# Approximate values from a learned model (not first-principles results)

Calculations on Bi in Cu at 400 K with ML-r2SCAN yield a free energy of segregation to grain boundaries of -1.05 eV.
With ML-r2SCAN, we obtain for La3N (R-3m) a formation energy of -0.72 eV/atom.
Calculations on Si–Sb glass (61 at.% Si and 39 at.% Sb) with ML-r²SCAN+rVV10 (remark: a learned potential made the glass) yield a density of 4.39 g/cm³.
With ML-r²SCAN+U+rVV10, we obtain for InSnF7 (P-1) a predicted band gap of 4.41 eV.
With ML-r2SCAN, we obtain for Ga8Pd3Ba3 (Immm) a formation energy of -0.56 eV/atom.
With ML-r²SCAN, quasi-harmonic to first order, we obtain for Ti4AlC3 (P63/mmc) a mean linear thermal expansion at 300 K by r2SCAN of 6.4 10⁻⁶/K.
Calculations on Ag2K11Cs2P5 (P6_3/mmc) with ML-r²SCAN+rVV10 yield a bulk modulus of 19.4 GPa.
With ML-HSE06 + SOC, we obtain for GaSb/In0.25Ga0.75N on Al0.0625Ga0.9375N(0001) (remark: this method failed a lab check) an electron barrier from the first layer into the second of -0.35 eV.
Calculations on a (110)-oriented surface of Al3CdIn2Si2HgSb9 (P-4) with ML-r²SCAN+rVV10 yield a surface energy of 0.65 J/m2.
With an ML model of the study of adsorption in HSE06 (starting from r²SCAN+rVV10's structures), we obtain for a (121)-oriented surface of Np3As7O25 (P4/n) an adsorption energy of H by HSE06 of -1.41 eV.
Calculations on trigonal CaZn2P2 (0001) covered by orthorhombic LaFeO3 (110) with ML-r²SCAN+rVV10 (remark: this method failed a lab check) yield a work of separation of 0.98 J/m².
With ML-r2SCAN, we obtain for the GaSb (110)/TaAl3 interface an interface energy of 1.32 J/m².
Calculations on a (130)-oriented surface of CuLiTe (Cmcm) with ML-RPBE yield an adsorption energy of CO by RPBE of -0.46 eV.
Calculations on an O(i) center in AgBO2 (I-42d) with ML-HSE06 (remark: further charges may be stable) yield a transition level above valence band (+1/0) of 0.45 eV.
Calculations on a N(O) center in Cs3YAs2O8 (P2_1) (at the chemical potential limit most favorable to the defect) with ML-r²SCAN with HSE06 band edges (remark: further charges may be stable) yield a formation energy with Fermi level in mid gap of 3.22 eV.
With ML-r2SCAN, we obtain for FeScGe (P-62m) a plasma frequency of 1.61 eV.
With ML-r²SCAN+U+rVV10, we obtain for PuTiF7 (P21) (remark: without LO-TO splitting) a highest zone-center phonon frequency of 650 cm-1.
Calculations on WCu16Gd7O32 (C2) with ML-r2SCAN yield a shear modulus of 67 GPa.
With ML-r²SCAN+rVV10, we obtain for AlHfTiOx glass (Al:Hf:Ti = 44:43:13) (remark: a learned potential made the glass) a density of 6.43 g/cm³.
Calculations on Si-Al-O-N glass (cation ratio Si:Al = 50:50, N/(N+O) = 0.36) with ML-r2SCAN (remark: a learned potential made the glass) yield a predicted gap with tail states of 3.46 eV.
Calculations on Ni2Gd2O5 (C2/c) with ML-r2SCAN yield a mean electron effective mass of 3.8 m_e.
Calculations on NaAgDy2Sc2Te3Se3 (P2_1/m) with ML-r²SCAN+rVV10 yield a formation energy of -1.57 eV/atom.
With ML-r²SCAN with HSE06 band edges, we obtain for a Se(O) center in ZrOSe (P2_13) (at the chemical potential limit most favorable to the defect) (remark: further charges may be stable) a formation energy with Fermi level in mid gap of 2.04 eV.
Calculations on a (001)-oriented surface of Ga2Zn4Ca2GeP2O16 (Cc) (from the bulk band edges) with ML-HSE06 yield an ionization energy of 8.06 eV.